Crystal  Method  Remark  DC dielectric constant
a-Sn₁₇.₂In₁₁.₃Al₈O₆₃.₄  ML-r²SCAN  a learned potential made the glass  14.0